Every entry in this file is a machine-learned estimate of what the listed functional would return, not a calculated or measured result. Some random noise has been added.

The surrogate r²SCAN number for the segregation energy per atom (most stable interface position minus a position inside the semiconductor) of C substituting for Si at the Si (111) face beneath a layer of IrGa (remark: an idealized interface) is -0.6 eV.
Our surrogate r²SCAN estimate of the interface segregation energy (lowest-energy interface site minus semiconductor bulk site) for an interface between PdTe and Si (111) containing substitutional Sn on the Si site (remark: an idealized interface) is -0.7 eV.
Property: segregation energy per dopant atom; system: Sn at a site normally held by Si where a-Ti$_{0.8}$Si$_{0.2}$O$_2$ meets SiGe (100) (remark: an idealized interface; a learned potential made the glass); surrogate r²SCAN value: 0.0 eV.
When Be on the Si sublattice in the interfacial region of Y$_3$Si$_5$/SiGe (100) (remark: an idealized interface) is treated with surrogate r²SCAN, the bulk-to-interface segregation energy is about -1.74 eV.
In this work, the segregation energy for the a-SiO$_{1.22}$N$_{0.52}$/Si (100) interface with B at a site normally held by Si (remark: an idealized interface; a learned potential made the glass) at the surrogate r²SCAN level is -0.3 eV.
Applied to a substitutional Sn atom sitting between the W film and the Si (110) surface (remark: an idealized interface), surrogate r²SCAN gives the segregation energy (final minus initial energy as the dopant leaves the semiconductor interior for the best interface site) as -0.5 eV.
The surrogate r²SCAN number for the energy of segregation (dopant at the optimal interface site minus dopant in the semiconductor) of interstitial Hf at the interface between ReSi and SiGe (100) (remark: an idealized interface) is -2.8 eV.
The surrogate r²SCAN prediction for the segregation energy of VGe$_2$ on Si (111) with one Pt atom in an interstitial position at the interface (remark: an idealized interface) is -1.9 eV.
Within the surrogate r²SCAN approximation, the bulk-to-interface transfer energy (dopant energy at the best interface site minus that in the semiconductor) for a single Ga atom replacing Si at the plane of contact between a-La$_2$O$_3$ and Si (100) (remark: an idealized interface; a learned potential made the glass) takes the value -0.1 eV.
The surrogate r²SCAN functional places the dopant segregation energy for Na at an interstitial site at the interface of Si (111) with an overlayer of Sc$_5$Si$_3$ (Mn5Si3 type) (remark: an idealized interface) at -0.6 eV.
For reference, the surrogate r²SCAN segregation energy (energy change on moving the dopant from inside the semiconductor to its most stable interface site) for a single H interstitial located at the SiGe (110)/Ni$_2$Si boundary (remark: an idealized interface) is -1.61 eV.
Within surrogate r²SCAN, the best-site segregation energy for H at an interstitial site at the boundary between Si (100) and a film of La (remark: an idealized interface) comes to -2.1 eV.
System: an extra Cu atom between lattice sites at the TiSb (relaxed from COD 1531830)/Si (100) interface (remark: an idealized interface); functional: surrogate r²SCAN; dopant segregation energy (positive if the dopant prefers the semiconductor interior to every interface site): -1.25 eV.
Method: surrogate r²SCAN; property: segregation energy (final minus initial energy as the dopant leaves the semiconductor interior for the best interface site); structure: one C atom in place of a host Si atom at the interface of Si (100) with an overlayer of WGe$_2$ (remark: an idealized interface); value: -0.5 eV.
Our surrogate r²SCAN estimate of the bulk-to-interface segregation energy for the C-on-Si substitution sitting between the Nb$_3$Sn film and the Si (110) surface (remark: an idealized interface) is -1.08 eV.
This section concerns the LaIr$_2$ (relaxed from COD 2310884)/Si (110) interface with B on the Si sublattice (remark: an idealized interface), whose interfacial segregation energy (energy at the preferred interface site, taking the semiconductor interior as zero) in surrogate r²SCAN is -0.7 eV.
If surrogate r²SCAN is used for Mg on the Ge sublattice in the interfacial region of ScGe/Ge (111) (remark: an idealized interface), the resulting interface segregation energy (referenced to the dopant inside the semiconductor, negative if the best interface site attracts it) is -1.21 eV.
Result for Se on the Si sublattice at the buried interface of Nb-covered Si (110) (remark: an idealized interface), surrogate r²SCAN level, interface segregation energy: -2.3 eV.
